A fitted model's guesses for real and hypothetical materials (not calculations):

Crystal; Space group; Functional; Remark; Result
amorphous B59Li30Ag11 oxide; -; ML-r2SCAN with HSE06's shift; "a learned potential made the glass; this method failed a lab check"; estimated Tauc gap 5.44 eV
trigonal Ti2O(0001)/trigonal MgAl2C2(0001); -; ML-r2SCAN+rVV10 with HSE06 band edges; this method failed a lab check; electron barrier 1.27 eV
B18 H16 S2; P2_1/c, #14; ML-r2SCAN+rVV10; -; bulk modulus 10.0 GPa
Ga1 Ge1 Na1 S4; I-4, #82; ML-HSE06; -; electronic permittivity 4.36
I14 Mn7 Pt2; P-3, #147; ML-r2SCAN+U+rVV10; -; shear modulus 10.6 GPa
ML PbI2 in contact with Sn(100); -; ML-r2SCAN+rVV10; -; unrelaxed work of separation 0.25 J/m²
La1 Sb16 Sr7 Ti6 V2; P4mm, #99; ML-r²SCAN; -; formation energy -0.83 eV/atom
Ag1 Ga1 S2; F222, #22; ML-r2SCAN and HSE06; -; electronic permittivity 5.81